# Learned estimates of DFT results for materials that may not exist (not calculations)

tetragonal Pr2SeInN [#123] by ML-r2SCAN meta-GGA => shear modulus G 39.4 GPa
amorphous Si56Al28Hf16 oxide by ML-r2SCAN with HSE06's shift (remark: a learned potential made the glass; this method failed a lab check) => estimated E_g (Tauc) 6.24 eV
amorphous Al71Sr18La11 oxide by ML-r2SCAN meta-GGA (remark: a learned potential made the glass) => static k value 10.9
orthorhombic Y3Au4Zn2 [#38] by ML-r2SCAN meta-GGA => unscreened plasma frequency 4.14 eV
monoclinic C3H3O3F4 [#15] by ML-HSE06 with spin-orbit coupling where it matters, over all directions => electron band mass 4.6 m_0
tetragonal Pd6InAs [#123] by ML-r2SCAN meta-GGA => shear modulus G 49.0 GPa
monoclinic MgIrO3 [#15], (130) facet by ML-r2SCAN meta-GGA => DFT-r2SCAN CO adsorption energy -2.55 eV
hexagonal YbVBi [#186] by ML-PBEsol+SOC => bulk resistivity at room temperature 88 μΩ-cm
monoclinic ZnCO3 [#12] by ML-r2SCAN meta-GGA => estimated band-gap energy 4.14 eV
Mg3Sr electrode on a-SiO2 by ML-r2SCAN meta-GGA (remark: a learned potential made the glass) => unrelaxed W_ad 1.99 J m⁻²
orthorhombic Sr2Al [#62], (012) facet by ML-r2SCAN+rVV10 => WF 2.69 eV
monolayer GaS/Sn (100) by ML-r2SCAN+rVV10 => work per unit area to rigidly separate the interface 0.30 J m⁻²
monoclinic SrGa4O7 [#15], (110) facet by an ML model of the study of adsorption in HSE06+D4 (starting from r2SCAN's structures) => E_ads(H) from HSE06+D4 0.15 eV
orthorhombic Gd2Ag2In [#65], (010) facet by ML-r2SCAN meta-GGA => DFT-r2SCAN adsorption energy of atomic hydrogen -0.68 eV
monoclinic ordered Bi2Ge0.25Si1.75O7 [#8], (010) facet by an ML model of the study of adsorption in HSE06 (starting from r2SCAN+rVV10's structures) => HSE06 ΔE_ads(H) -0.28 eV
monoclinic Ir2Sn3 [#15], (110) facet by ML-r2SCAN meta-GGA => surface energy per unit area 1.05 J m⁻²
Zr5Ge3 on CdZnTe2(001) by ML-r2SCAN meta-GGA => specific interfacial energy 0.28 J m⁻²
hexagonal HfMg4Sn [#194], (10-10) facet by ML-r2SCAN meta-GGA => WF 3.67 eV
junction between Ga0.4375Al0.5625As and Al0.875Ga0.125As0.875P0.125, (001) orientation, at the in-plane lattice constant of GaAs by ML-HSE06+SOC (remark: this method failed a lab check) => band offset CBM(Al0.875Ga0.125As0.875P0.125) − CBM(Al0.5625Ga0.4375As) -0.23 eV
TaB2 (10-11)/As2Se3 (010) interface by ML-r2SCAN+rVV10 with HSE06 band edges (remark: this method failed a lab check) => n-type Schottky barrier 1.05 eV
triclinic Zn3MnVN4 [#1] by ML-r2SCAN meta-GGA => K_0 139 GPa
tetragonal NiGa2CN4 [#121] by ML-r2SCAN meta-GGA => ε_∞ 6.81
Ba2TaO3P [Immm] by ML-r2SCAN meta-GGA => electron band mass 0.34 m_0
monoclinic Y2Te3 [#11] by ML-r2SCAN+rVV10 => estimated band-gap energy 0.95 eV
Ba dissolved in Co (hcp) at 650 K by ML-r2SCAN meta-GGA => ΔG_seg at grain boundaries -2.05 eV
BiAl0.25Y0.75O3/KNbO3 on BaHf0.25Ti0.75O3(001) by an ML model of a dielectric-dependent hybrid+SOC (remark: this method failed a lab check) => band offset VBM(BiAl0.25Y0.75O3) − VBM(KNbO3) 0.75 eV
P63/mmc Ru(10-10) on F-43m BeS(110), fit 2 by ML-r2SCAN+rVV10 with HSE06 band edges (remark: this method failed a lab check) => n-type Schottky barrier 1.63 eV
junction between Hg0.125Zn0.8125Mg0.0625Se and Ga0.0625Al0.9375As, (110) orientation, at the in-plane lattice constant of GaAs by ML-HSE06+SOC (remark: this method failed a lab check) => band offset CBM(Al0.9375Ga0.0625As) − CBM(Hg0.125Zn0.8125Mg0.0625Se) 0.43 eV
monoclinic Ca2La3Sc6Al3Ga [#8] by ML-r2SCAN+rVV10 => estimated band-gap energy 0.00 eV
NiAs on 6H-SiC(0001) by ML-r2SCAN with HSE06 band edges (remark: this method failed a lab check) => n-type Schottky barrier 0.92 eV
junction between In0.75Al0.25As0.875Sb0.125 and InSb0.125As0.875, (110) orientation, at the in-plane lattice constant of InP by ML-HSE06+SOC (remark: this method failed a lab check) => band offset CBM(InAs0.875Sb0.125) − CBM(In0.75Al0.25As0.875Sb0.125) -0.31 eV
crystalline WHf on amorphous Al2O3 with 7 O/nm² between them by ML-r2SCAN meta-GGA (remark: a learned potential made the glass) => unrelaxed W_ad 2.64 J m⁻²